Estimates, from a fitted model

Columns: ML-estimated E_g [electron-volts]; ML-estimated thermal conductivity κ [W/(cm K)]; ML-estimated Debye θ [K]; ML-estimated static dielectric constant; ML-estimated volume modulus [GPa]
Y2SeO2, 3.69, 0.082, 415, 13.0, 110
BaCu2Ge0.33Sn0.67Se4, 1.60, 0.0069, 222, 12.0, 45
CsPb0.87Te0.13I3, 1.58, 0.00239, 102, 17.4, 12
Cr2LaSbO6, 1.96, 0.0204, 478, 27.6, 150
Cs0.95Rb0.05CrS2 (space group C2/c), 1.45, 0.0141, 208, 9.0, 29
K2.1Rb0.9YF6, 9.69, 0.0168, 285, 6.4, 32
Ca0.2Zn0.8O (space group Fm-3m), 3.67, 0.0411, 451, 15.0, 140
RbBaAsO4, 5.38, 0.0167, 288, 10.6, 50
Al0.05Ga0.95N, 3.43, 0.483, 634, 9.8, 200
Ir5ClO7, 1.70, 0.113, 297, 10.6, 190
Ca2Fe0.8Ni0.2TeO6, 2.47, 0.0337, 528, 16.6, 160
Sb1.88Bi0.12Pb2S7, 1.50, 0.0071, 187, 58, 30
BiFeSe3, 0.32, 0.0145, 175, 29.0, 36
SrCs2H4Se2O2, 3.52, 0.0088, 166, 8.1, 18
In1.8Cs0.2Se2.85, 1.79, 0.0086, 172, 12.8, 28
CdCsCO3F, 4.98, 0.0145, 270, 11.5, 58